compound & space group & system & functional & migration energy ΔE$_{m}$ [eV] \\
\hline
ordered LaPd$_{2}$Ge$_{0.5}$Si$_{0.5}$ & P$\bar{3}$m1 & migration of the Pd vacancy, path: the easiest & ML-r2SCAN on a learned potential's paths & 1.04 \\
RbAmO$_{2}$ (rubidium americium oxide) & R$\bar{3}$m & Am interstitial migration, ion charge: 2, path: the easiest & ML-HSE06 on a learned potential's paths & 1.37 \\
Mn4OBr6 & P63mc & Mn migration by the interstitial mechanism, charge: 2, path: the easiest & ML-r2SCAN+rVV10 on a learned potential's paths & 1.15 \\
Gd$_{2}$HfN$_{3}$ (gadolinium hafnium nitride) & P$\bar{3}$m1 & migration of the N vacancy, path: the easiest & ML-r2SCAN on a learned potential's paths & 2.95 \\
Ca2Sn2Se5 & R3m & Sn migration by the interstitial mechanism, charge: 2, path: the easiest & ML-HSE06 on a learned potential's paths & 0.52 \\
BaTa2O6 & C2221 & O migration by the vacancy mechanism, charge: -2, path: the easiest & ML-HSE06 on a learned potential's paths & 0.86 \\
MgSe (magnesium selenide) & Fm$\bar{3}$m & Mg interstitial migration, ion charge: 2, path: the easiest & ML-HSE06 on a learned potential's paths & 0.49 \\
NaBr·H$_{2}$O & Cmcm & migration of the H vacancy, ion charge: 1, path: the easiest & ML-HSE06 on a learned potential's paths & 0.26 \\
SrMo$_{2}$O$_{4}$ (strontium molybdenum oxide) & P4/mbm & migration of the O vacancy, path: the easiest & ML-r2SCAN on a learned potential's paths & 1.08 \\
AgV$_{4}$S$_{8}$ (silver vanadium sulfide) & Pm & migration of the S vacancy, path: the easiest & ML-r2SCAN+rVV10 on a learned potential's paths & 0.80 \\
Zn$_{3}$Ru$_{6}$O$_{11}$ (zinc ruthenium oxide) & P$\bar{3}$m1 & migration of the Zn vacancy, ion charge: 2, path: the easiest & ML-r2SCAN on a learned potential's paths & 0.79 \\
Ba$_{5}$Sn$_{2}$As$_{6}$ (barium tin arsenide) & Pbam & migration of the Ba vacancy, ion charge: 2, path: the easiest & ML-HSE06 on a learned potential's paths & 0.69 \\
CdSiP$_{2}$ & Cm & Cd interstitial migration, ion charge: 2, path: the easiest & ML-r2SCAN on a learned potential's paths & 0.20 \\
Ra2Cd3SeS4 & I-4m2 & Cd migration by the vacancy mechanism, charge: 2, path: the easiest & ML-r2SCAN+rVV10 on a learned potential's paths & 1.03 \\
SrZn$_{4}$O$_{5}$ (strontium zinc oxide) & P3m1 & O interstitial migration, ion charge: -2, path: the easiest & ML-HSE06 on a learned potential's paths & 0.99 \\
BaPbCr2O5 & P4/nmm & Ba migration by the vacancy mechanism, charge: 3, path: the easiest & ML-r2SCAN+U on a learned potential's paths & 3.19 \\
Bi$_{2}$Se$_{3}$ (bismuth selenide) & Pnma & migration of the Se vacancy, ion charge: -2, path: the easiest & ML-r2SCAN+rVV10 on a learned potential's paths & 0.68 \\
W$_{3}$N$_{2}$ (tungsten nitride) & R$\bar{3}$m & N interstitial migration, path: the easiest & ML-r2SCAN on a learned potential's paths & 2.23 \\
Li$_{2}$Cr$_{2}$O$_{7}$ (lithium chromium oxide) & P$\bar{3}$ & migration of the Cr vacancy, ion charge: 3, path: the easiest & ML-HSE06 on a learned potential's paths & 1.69 \\
La$_{3}$NdS$_{6}$ (lanthanum neodymium sulfide) & Ia$\bar{3}$ & migration of the La vacancy, ion charge: 3, path: the easiest & ML-HSE06 on a learned potential's paths & 1.49 \\
Mg2Zn4In4SiS14 & P2/c & Mg migration by the vacancy mechanism, charge: 2, path: the easiest & ML-HSE06 on a learned potential's paths & 1.26 \\
LaBi$_{3}$O$_{4}$Cl$_{4}$ & Amm2 & migration of the Bi vacancy, ion charge: 2, path: the easiest & ML-HSE06 on a learned potential's paths & 2.06 \\
ordered NaTa$_{0.5}$Nb$_{0.5}$O$_{3}$ & R3 & Na interstitial migration, ion charge: 1, path: the easiest & ML-HSE06 on a learned potential's paths & 0.53 \\
FeAsO$_{4}$ & Cmmm & migration of the O vacancy, ion charge: -2, path: the easiest & ML-HSE06 on a learned potential's paths & 1.26 \\